compound; space group; functional; ρ_calc [g/cc]
Mn3Bi2Sb6; Cmcm; ML-r²SCAN+rVV10; 7.78
tetragonal Mn2CoInC; P-42m, tetragonal; ML-DFT-r2SCAN; 7.63